Estimates for ideal, clean interfaces

estimated r2SCAN+rVV10 predicts that P4132 Nb3Al2C(110) on Fd-3m Lu2Ti2O7(110) (remark: this method failed a lab check: work of separation) has a work of separation of 1.8 J/m².

estimated r2SCAN+rVV10 gives hexagonal YGa2(10-11) with an anti-ThCr2Si2-type Gd2BiO2(001) overlayer a work of separation of 1.9 J/m².

estimated r2SCAN+rVV10 predicts that hexagonal Ti2InN(10-10) with an orthorhombic Zr3AlN(010) overlayer has a work of separation of 2.1 J/m².

estimated r2SCAN+rVV10 predicts that hexagonal cobalt(0001) with a hexagonal YGa2(10-11) overlayer has a work of separation of 3.1 J/m².